A fitted model's guesses for materials that may not exist (not simulated directly).

K<sub>2</sub>ReBr<sub>4</sub>F<sub>2</sub> (No. 12)
functional: ML-r²SCAN+rVV10
electron band mass: 15.9 m_e

monoclinic hafnium triselenide (001) deposited on tetragonal copper gallium diselenide (110)
functional: ML-r²SCAN+rVV10 with HSE06 band edges
valence band offset ΔE<sub>v</sub> (positive if lower in CuGaSe<sub>2</sub>): -0.23 eV